Machine-learning estimates, not calculations

At the ML-predicted r2SCAN+rVV10 level, P63/mmc Dy(10-10) on Cmcm ScGe(010) shows a work of separation of 1.97 J/m².

At the ML-predicted r2SCAN+rVV10 level, the Fd-3m LuIr2(100)/P63/mmc RhTe(10-10) interface shows a work of separation of 2.16 J/m².

According to ML-predicted r2SCAN+rVV10, I4/mmm SnF4(001) on P4/nmm ThOTe(001) has a work of separation of 0.6 J/m².

At the ML-predicted r2SCAN+rVV10 level, the I4/mmm Pa(110)/P-6m2 NbN(10-10) interface shows a work of separation of 4.32 J/m².